compound; symmetry; method; compression modulus [GPa]
Ba4Zn2Si21; Ama2; ML-DFT (r2SCAN); 74
hexagonal Li2CaRh3; P63/mmc, #194; ML-DFT (r2SCAN); 96